Crystal, Symmetry, Theory, Predicted energy band gap [eV]
orthorhombic Ca2PdTe, Cmcm, ML-r2SCAN+rVV10, 0.00